Rough figures, taken from calculations and perturbed at random.

The approximate DFT-r2SCAN result for the metastable trap level Et − Ev (2+/+) of N_O–N_O in hexagonal lanthanum oxide (P-3m1) (remark: a level of N_O–N_O may be missing) is 1.6 eV.
Approximate DFT-r2SCAN trap level Et − Ev (2+/-) for Mg_Ga–C_N in gallium nitride (GaN): about 0.2 eV.
For reference, the approximate DFT-HSE06 interfacial segregation energy relative to bulk Si0.5Ge0.5 for Br_i at the Si0.5Ge0.5/Si(110) heterointerface (1.19×10¹⁴ per cm²) (remark: another sort of site lies lower; the alloy is an ordered stand-in) is about -0.03 eV.
For the TiIr/diamond(110) interface (remark: this method failed its lab check), the electron barrier height at the approximate r2SCAN with HSE06 band edges level of theory is about 4.22 eV.
With exchange and correlation described by approximate r2SCAN (Ansatz, on VASP's structure, k points: 4, spin orbit: False), the ΔΦBn for sample 4 of the junction between amorphous Hf0.50Si0.50 and the underlying Si with one S atom in an interstice of the film (site 3, coordination shell of 1 Hf and 5 Si) is about 0.01 eV.
Based on approximate DFT-HSE06, the segregation energy from bulk Si for indium occupying the silicon site at the interface of GaP grown on (001)-oriented silicon (1.69×10¹⁴ per cm²) is estimated at about -0.99 eV.
In the approximate r2SCAN (VASP, relaxed, force limit: 0.01, spin orbit: False) description of Sn for Si in the film (site 1, with 4 Si as neighbours) at a contact of amorphous Ti0.33Si0.67 on Si, sample 3, the energy change on segregation from the bulk is about -0.6 eV.
The approximate r2SCAN+rVV10 with HSE06 band edges result for the valence band offset ΔEv (positive if lower in AlP) of the K2Te(111)/AlP(110) heterointerface is 2.4 eV.
According to approximate DFT-HSE06, the trap depth Ec − Et (0/-) for C_i–P_Si in 4H-silicon carbide equals 1.11 eV.
The approximate DFT-r2SCAN value of the GB segregation energy at the energetically preferred site for Se in Mo at 750 K is -2.31 eV.
For H_i–O_F in cubic calcium fluoride (CaF2) (Fm-3m), the trap level Et − Ev (0/2-) expected from approximate DFT-r2SCAN is 6.9 eV.
If you need the energy at the top of the highest solute-atom jump for diffusion of oxygen-site chlorine via oxygen vacancies in garnet YAG (1+ charge state) (remark: At the highest saddle the closed shell isn't the lowest electronic state), approximate DFT-HSE06 gives about 3.50 eV.
With exchange and correlation described by approximate r2SCAN+rVV10 with HSE06 band edges, the valence band offset ΔEv (positive if lower in HfSSe) for 1L-HfSSe/1L-WSi2N4 (remark: this method failed a lab check: barrier for holes) is about 0.95 eV.
Approximate DFT-HSE06 puts the association energy for neutral defects (isolated defects minus complex) for B_Ga–Al_Ga in gallium nitride (GaN) at 0.0 eV.
If you need the change in the band discontinuities ΔEv and ΔEc (In0.5Ga0.5As minus InP) for interfacial Bi occupying As or P lattice sites in the In0.5Ga0.5As/InP(001) heterostructure (0.72×10¹⁴ per cm²), approximate DFT-r2SCAN gives about 0.00 eV.
The approximate r2SCAN+rVV10 with HSE06 band edges number for the conduction band offset ΔEc (positive if lower in WSSe) of 1L-LaOBr/1L-WSSe is about 0.99 eV.
The table lists the approximate DFT-HSE06 migration energy barrier Em parallel to the (0 0 1) plane for diffusion of yttrium-site indium via yttrium vacancies in rhombohedral yttrium oxyfluoride (3- charge state) as about 3.2 eV.
